## BTi6F2 [P-1]
ML-r2SCAN+rVV10 results
zero point energy: 53.3 meV/atom

## Ni3InAs [Pmmn]
ML-r2SCAN results
magnetisation: 0.022 T